Rough figures, taken from calculations and perturbed at random

approximate HSE06 predicts that vanadium in an interstitial position in diamond cubic Si has an E(+1/0) - E_VBM of 0.8 eV.
approximate r2SCAN gives Zr_i migration in SiC [F-43m, #216] (3C, charge state +2) (remark: If the spin changes on the way, to 2 unpaired electrons, the barrier in r2SCAN could be as low as 1.84 eV) a migration energy (Em) for three-dimensional transport of 2.08 eV.
approximate HSE06 predicts that Hf on Si's site next to N on O's site in alpha-quartz SiO2 [P3221] has an E(+2/+1) - E_VBM of 2.06 eV.
approximate r2SCAN gives Na_i migration in Cu2O [Pn-3m, #224] (cuprite, charge state +1) a migration energy (Em) for three-dimensional transport of 0.7 eV.
approximate HSE06 gives Ti on In's site next to interstitial H in bixbyite In2O3 [Ia-3] an E_bind ((Ti_In–H_i) (q = +2) formed from Ti_In (q = +1) + H_i (q = +1), > 0 is attractive) of 0.6 eV.
approximate HSE06 gives Mo_i migration in HfO2 [Pca21, #29] (polar orthorhombic, charge state +2) (remark: If the spin changes on the way, to 2 unpaired electrons, the barrier in r2SCAN could be as low as 2.79 eV; If the spin changes on the way, to 2 unpaired electrons, the barrier in HSE06 could be as low as 2.98 eV) a migration barrier along [1 0 0] of 2.81 eV.
approximate HSE06 predicts that an Y substitutional on Zr adjacent to an Y substitutional on Zr (YZr–YZr) in zircon-type ZrSiO4 has an E_bind ((Y_Zr–Y_Zr) (q = -1) formed from Y_Zr (q = -1) + Y_Zr (q = 0), > 0 is attractive) of -0.06 eV.
approximate HSE06 gives C_i migration in GeO2 [P3121, #152] (α-quartz, charge state +4) (remark: r2SCAN's barrier changed by +0.40 eV from the smaller supercell to the larger, so it may not be converged in the cell's size; In r2SCAN a form with the displaced host atom further from the guest, or the host further rearranged, lies up to 0.3 eV below the lowest compact form) a migration energy (Em) for three-dimensional transport of 2.04 eV.
approximate r2SCAN gives Cl migration by the interstitial mechanism in Y3Al5O12 [Ia-3d] (garnet, charge -1) (remark: In r2SCAN a form with the displaced host atom further from the guest, or the host further rearranged, lies up to 0.7 eV below the lowest compact form) a migration barrier along [1 -1 1] of 0.81 eV.
approximate HSE06 predicts that a Te substitutional on As adjacent to a N substitutional on As (TeAs–NAs) in zinc-blende GaAs [F-43m, #216] (remark: the host may rearrange around N_As–Te_As(-1); at or just beyond a band edge in HSE06) has an E(+1/-1) - E_VBM of 1.24 eV.
approximate HSE06 gives a C substitutional on Al (CAl) in alpha-Al2O3 an E_CBM - E(0/-1) of 2.8 eV.
approximate HSE06 predicts that a Sc vacancy adjacent to a Mg substitutional on Sc (VSc–MgSc) in bixbyite Sc2O3 (remark: Mg_Sc–v_Sc(+1) can rearrange into a lower defect; the host may rearrange around Mg_Sc–v_Sc(+1)) has an E(+1/0) - E_VBM of 0.87 eV.
approximate HSE06 gives S on a lattice site adjacent to P on a lattice site (SC–PC) in C [Fd-3m, #227] an E_bind ((P_C–S_C) (q = -2) formed from P_C (q = 0) + S_C (q = -1) + e⁻, > 0 is attractive) of 2.51 eV.
approximate HSE06 gives Al on B's site next to B on N's site in h-BN [P63/mmc] an E(+2/+1) - E_VBM of 0.88 eV.
approximate HSE06 predicts that Li on Ga's site next to Sn on Ga's site in wurtzite GaN [P63mc] has an E_bind (Fermi energy at the conduction band edge, > 0 is attractive) of 0.97 eV.
approximate HSE06 gives a La vacancy adjacent to a Sr substitutional on La (VLa–SrLa) in hexagonal La2O3 (remark: the host may rearrange around Sr_La–v_La(0); the host may rearrange around v_La(0)) an E_bind (neutral defects, > 0 is attractive) of 1.21 eV.
approximate HSE06 predicts that Au_i migration in HfSiO4 [I41/amd, #141] (zircon-type, charge state +1) has a migration barrier along [0 0 1] of 0.05 eV.
approximate HSE06 gives a Li substitutional on Ga adjacent to a Be substitutional on Ga (LiGa–BeGa) in β-Ga2O3 an E_bind ((Be_Ga–Li_Ga) (q = -1) formed from Be_Ga (q = -1) + Li_Ga (q = 0), > 0 is attractive) of 0.17 eV.
approximate HSE06 predicts that Ga on Sn's site next to Nb on Sn's site in rutile SnO2 [P42/mnm] has an E_bind ((Ga_Sn–Nb_Sn) (q = 0) formed from Ga_Sn (q = -1) + Nb_Sn (q = +1), > 0 is attractive) of 0.65 eV.
approximate HSE06 predicts that a P vacancy adjacent to an In vacancy (VP–VIn) in zinc-blende InP (remark: v_In(0) can rearrange into a lower defect; the host may rearrange around v_In(0); v_In can rearrange into a lower defect) has an E_bind ((V_In–V_P) (q = +1) formed from V_In (q = 0) + V_P (q = +1), > 0 is attractive) of 2.24 eV.
approximate HSE06 gives the C–vacancy pair moving on the O sublattice in BeO [P63mc, #186] (wurtzite, charge state 0) a barrier to migration along the (0 0 1) plane of 2.88 eV.
approximate HSE06 gives a N substitutional on O adjacent to a F substitutional on O (NO–FO) in C-type Y2O3 an E_bind (neutral defects, > 0 is attractive) of 3.29 eV.
approximate HSE06 predicts that a Ge substitutional on Zr adjacent to an Al substitutional on Zr (GeZr–AlZr) in monoclinic ZrO2 has an E_bind ((Al_Zr–Ge_Zr) (q = -1) formed from Al_Zr (q = -1) + Ge_Zr (q = 0), > 0 is attractive) of 0.07 eV.
approximate HSE06 gives La on Ca's site next to Y on Ca's site in CaF2 [Fm-3m] an E(+2/+1) - E_VBM of 8.13 eV.
approximate HSE06 gives Sn_i migration in LaAlO3 [R-3c, #167] (rhombohedral, charge state +4) (remark: In r2SCAN a form with the displaced host atom further from the guest, or the host further rearranged, lies up to 0.5 eV below the lowest compact form) a migration energy (Em) for three-dimensional transport of 3.42 eV.
approximate r2SCAN predicts that Hf_i migration in ZnS [F-43m, #216] (zinc-blende, charge state +2) has a migration energy (Em) for three-dimensional transport of 0.68 eV.
approximate HSE06 predicts that W_i migration in ZnTe [F-43m, #216] (zinc-blende, charge state 0, unpaired electrons: 4) (remark: The search reached its limit of time before it had tried every likely hop, so a lower path is likelier than usual) has a migration energy (Em) for three-dimensional transport of 0.7 eV.
approximate HSE06 predicts that a Ti substitutional on Mo adjacent to a Se substitutional on S (TiMo–SeS) in 2H-MoS2 [P63/mmc, #194] has an E_bind ((Se_S–Ti_Mo) (q = -1) formed from Se_S (q = 0) + Ti_Mo (q = -1), > 0 is attractive) of -0.14 eV.
approximate HSE06 predicts that a N vacancy adjacent to a B substitutional on Al (VN–BAl) in w-AlN (remark: B_Al–v_N can rearrange into a lower defect) has an E(+2/+1) - E_VBM of 1.39 eV.
approximate r2SCAN gives Ti_i migration in GaSb [F-43m, #216] (zinc-blende, charge state +1, unpaired electrons: 3) (remark: The search reached its limit of time before it had tried every likely hop, so a lower path is likelier than usual) a migration energy (Em) for three-dimensional transport of 1.74 eV.
approximate HSE06 gives a Ti substitutional on Si adjacent to a P substitutional on Si (TiSi–PSi) in β-Si3N4 [P63/m, #176] an E(+1/0) - E_VBM of 2.69 eV.
approximate r2SCAN gives S_i migration in YOF [R-3m, #166] (rhombohedral, charge state +2) (remark: In r2SCAN a form with the displaced host atom further from the guest, or the host further rearranged, lies up to 0.6 eV below the lowest compact form; In r2SCAN the search met a form with two or more host atoms on other elements' sites, 2.3 eV under the path's top) a barrier to migration along the (0 0 1) plane of 2.1 eV.